# Learned estimates of DFT results for materials that may not exist (not calculations)

orthorhombic SrHfO3(010)/B3 AlSb(110) interface, fit 2; ML-r2SCAN+rVV10 (remark: this method failed a lab check); ideal work of separation 0.96 J/m2
trigonal SnSe2(0001)/α-B6O(10-11) interface; ML-r2SCAN+rVV10 (remark: this method failed a lab check); ideal work of separation 1.70 J/m2
cubic CaO(100)/layered perovskite Ca3Ti2O7(110) interface; ML-r2SCAN+rVV10 (remark: this method failed a lab check); ideal work of separation 0.88 J/m2
P63/mmc Lu(10-11) on I-42m Cu2ZnGeSe4(001); ML-r2SCAN+rVV10 (remark: this method failed a lab check); ideal work of separation 3.16 J/m2
Pbcn FeAl3Si2(100) on Pbcn W2C(010); ML-r2SCAN+rVV10 (remark: this method failed a lab check); ideal work of separation 4.35 J/m2
cubic ThN(110)/SiO2(001) (I-42d) interface; ML-r2SCAN+rVV10 (remark: this method failed a lab check); ideal work of separation 2.64 J/m2
chalcopyrite CaGeN2(001)/monoclinic BiVO4(010) interface; ML-r2SCAN+rVV10 (remark: this method failed a lab check); ideal work of separation 2.17 J/m2
orthorhombic RuB2(100)/hexagonal YB2(11-20) interface; ML-r2SCAN+rVV10 (remark: this method failed a lab check); ideal work of separation 3.36 J/m2
tetragonal TaO2(110)/rhombohedral CsICl2(11-20) interface; ML-r2SCAN+rVV10 (remark: this method failed a lab check); ideal work of separation 1.23 J/m2
hexagonal LaZn5(10-10)/cubic MgAl2O4(110) interface; ML-r2SCAN+rVV10 (remark: this method failed a lab check); ideal work of separation 1.67 J/m2
Pnma LaYO3(001) on Fm-3m YN(100), fit 2; ML-r2SCAN+rVV10 (remark: this method failed a lab check); ideal work of separation 1.17 J/m2
cubic FeRh(110)/hexagonal MoTe2(0001) interface; ML-r2SCAN+rVV10 (remark: this method failed a lab check); ideal work of separation 1.24 J/m2
tetragonal Pt3Ge(101)/monoclinic Ga2O3(100) interface; ML-r2SCAN+rVV10 (remark: this method failed a lab check); ideal work of separation 0.89 J/m2
P-62m Pd2Si(10-10) on P-421m BaSe3(100); ML-r2SCAN+rVV10 (remark: this method failed a lab check); ideal work of separation 1.46 J/m2
C2/m MgMoO4(010) on Fm-3m TmN(100); ML-r2SCAN+rVV10 (remark: this method failed a lab check); ideal work of separation 0.80 J/m2
P6/mmm SrAg5(0001) on Cmcm TiSi2(001); ML-r2SCAN+rVV10 (remark: this method failed a lab check); ideal work of separation 1.96 J/m2